ErAl6Ge2Os3 in I-4m2; ML-r²SCAN; minimum unscreened plasma energy over polarizations: 1.89 eV